Surrogate-model predictions

{"formula": "HfZrO4", "sg": "Pc", "case": "Ti on Zr's site next to interstitial Li, an ordered alloy", "xc": "ML-estimated HSE06", "binding energy with pair and constituents neutral [eV]": 2.09}